Machine-learning estimates for known or invented materials (not simulated directly)

With ML-r2SCAN, we obtain for BiIn4S8 (P-3m1, #164) a bulk modulus of 26 GPa.
With ML-r²SCAN+rVV10, we obtain for amorphous SnO2-ZnO-CaO (28 mol% ZnO and 15 mol% CaO, balance SnO2) (remark: a learned potential made the glass) a formation energy of -1.9 eV/atom.
Calculations on RbTlH2 (F-43m, #216) with ML-r2SCAN yield a static dielectric constant of 12.
With ML-r2SCAN, we obtain for Mo2RuAl (Immm, #71) a shear modulus of 123 GPa.
With ML-r²SCAN+rVV10 with HSE06 band edges, we obtain for Fd-3m LaRh2(111) on Fm-3m KF(100) (remark: this method failed a lab check) an electron barrier of 1.1 eV.
With ML-r2SCAN, we obtain for BaYIn2Au4 (R-3m) a plasma frequency of 4.7 eV.
With ML-r2SCAN, we obtain for Al4NiRu8Pt2Rh2 (I-42d, #122) a formation energy of -0.3 eV/atom.
Calculations on the (110) surface of Y2Mg2VNi8 (F-43m) with ML-r2SCAN yield a surface energy of 1.8 J/m2.
With ML-RPBE, we obtain for the (10-11) surface of Y3Ir2 (R-3) an adsorption energy of H by RPBE of -0.7 eV.
With ML-r²SCAN+rVV10, we obtain for amorphous Ge31In7Te62 (remark: a learned potential made the glass) a Young's modulus of 24 GPa.
With an ML model of a dielectric-dependent hybrid + SOC, we obtain for the SrSn0.75Ti0.25O3/NaTaO3 heterojunction (substrate: K0.5Na0.5Ta0.25Nb0.75O3(001)) (remark: this method failed a lab check) an electron barrier from the first layer into the second of -1.0 eV.
With ML-r2SCAN, we obtain for the (2 0 1) La9B3C6Br5 surface (Pmmn, #59) a surface energy of 0.6 J/m2.